Crystal, Space group, Case, Method, Remark, Result
monoclinic C5Ga10ErBiO8, "P21, no. 4", -, ML-r2SCAN+rVV10, -, mean electron mass 0.47 m_e
NbO (100) on a K2Se (111) substrate, -, -, ML-r2SCAN+rVV10, this method failed a lab check, work of separation 0.59 J/m²
monoclinic ScVTe2O8, "P21/c, no. 14", -, ML-r2SCAN+rVV10, -, bulk modulus 47.6 GPa
tetragonal BiAgSe2, "P-421m, no. 113", Bi_{Ag}, ML-HSE, further charges may be stable, transition level above valence band (+1/0) 0.97 eV
tetragonal LiLa2CuO2Te2, "P-4m2, no. 115", -, ML-r2SCAN and HSE06, -, static permittivity 18.2
rhombohedral NiZrO3, "R3m, no. 160", -, ML-r2SCANh, -, static permittivity 17.2
ScAuSn (100)/ScAlN2 (100) [wurtzite (11-20)] stack, -, -, ML-r2SCAN+rVV10 with HSE06 band edges, -, valence offset (film less substrate) 2.35 eV
Sr0.5Pb0.5Sn0.75Ti0.25O3/BaTiO3 on PrScO3(001), -, -, an ML model of a dielectric-dependent hybrid with spin–orbit coupling, this method failed a lab check, electron barrier from the first layer into the second -1.17 eV
Be4B on AlGaN2(0001), -, -, ML-r2SCAN with HSE06 band edges, this method failed a lab check, electron barrier 0.67 eV
Sn (100)/LaGaO3 (100) (orthorhombic perovskite structure), -, -, ML-r2SCAN+rVV10 with HSE06 band edges, -, electron barrier 1.71 eV
amorphous Ni50B19Ta31, -, -, ML-r²SCAN, a learned potential made the glass; the modulus is about 15% above a fully relaxed glass's, Young's modulus 174 GPa
rhombohedral Sr7LaTa6V2O24, "R3, no. 146", -, ML-HSE, -, predicted band gap 0.17 eV
"Si0.90625Sn0.09375/Si0.875Ge0.125, coherently strained to (110)-oriented Ge", -, -, ML-HSE06 with spin–orbit coupling, this method failed a lab check, electron barrier from the first layer into the second -0.06 eV
NiSiO3, P-1, -, ML-r²SCAN, -, electronic permittivity 3.34
monoclinic ZnIn4S7, "C2, no. 5", -, ML-r²SCAN, -, predicted band gap 1.74 eV
a-Ge22Si16Se62, -, -, an ML model of a learned potential, -, density 3.77 g/cm³
InGaSb2 (100) [zincblende (110)] on an Ag2GeO3 (001) substrate, -, -, ML-r2SCAN+rVV10, this method failed a lab check, work of separation 1.47 J/m²
amorphous Ge47Si8Te31Se14, -, -, ML-r2SCAN+rVV10, a learned potential made the glass, formation energy 0.02 eV/atom
"Si0.78125Ge0.125Sn0.09375/In0.125Al0.875P0.625Sb0.375, coherently strained to (001)-oriented GaAs", -, -, ML-HSE06 with spin–orbit coupling, this method failed a lab check, hole barrier from the first layer into the second 0.09 eV
"AgNbO3/NaNb0.75Sb0.25O3, coherently strained to (001)-oriented Ca0.5Pb0.5Zr0.5Ge0.5O3", -, -, an ML model of a dielectric-dependent hybrid with spin–orbit coupling, this method failed a lab check, electron barrier from the first layer into the second 0.36 eV
amorphous 50.4In2O3-17.6Al2O3-31.9BaO (mol%), -, -, ML-r2SCAN+rVV10, a learned potential made the glass, Young's modulus 84 GPa
Bi6TaO12, R-3, -, ML-r²SCAN, -, plasma frequency 1.22 eV
two-layer Bi2CCl2, -, -, ML-r2SCAN+rVV10, this method failed a lab check, work of separation 0.255 J/m²
tetragonal Cu4TiTe4, "I-42m, no. 121", Sm_{Ti}, ML-HSE, further charges may be stable; 4f levels left out, transition level above valence band (0/-1) 0.13 eV